Surrogate-model predictions

estimated HSE06 gives As on the N site next to Cl on the N site in 2H-AlN (remark: shallow levels aren't counted) a +2/0 level, VBM-referenced of 4.66 eV.
estimated HSE06 gives C at a site normally held by Zr adjacent to Na at an interstitial site in HfZrO4 in Pc (an ordered alloy) (remark: shallow levels aren't counted) a thermodynamic charge transition level (+2/+1) from the valence band of 0.82 eV.
ML-estimated HSE06 predicts that the As_Ge-Pt_Ge pair in germanium (remark: shallow levels aren't counted) has a ε(0/-1) above the valence band maximum of 0.46 eV.
ML-HSE06 gives the Sn_C-Ni_i pair in cubic diamond (C) (remark: shallow levels aren't counted) a transition level above valence band (0/-1) of 4.18 eV.
ML-HSE06 predicts that a complex of germanium on the gallium site and a copper interstitial in wurtzite GaN in P63mc (remark: shallow levels aren't counted) has a +2/0 charge-state transition energy above the VBM of 2.55 eV.
ML-estimated HSE06 predicts that a nearest-neighbor pair of a phosphorus atom occupying an oxygen site and gallium substituting for zinc in wurtzite ZnO (remark: shallow levels aren't counted) has a +1/0 thermodynamic level (from VBM) of 0.78 eV.
ML-estimated HSE06 gives a single K interstitial with the H_i defect as its nearest neighbour in A-La2O3 (remark: shallow levels aren't counted) a ε(+2/0) − E_V of 3.21 eV.
ML-estimated HSE06 predicts that Ta on Be's site next to interstitial Cr in wurtzite BeO (remark: shallow levels aren't counted) has a +1/0 thermodynamic level (from VBM) of 6.77 eV.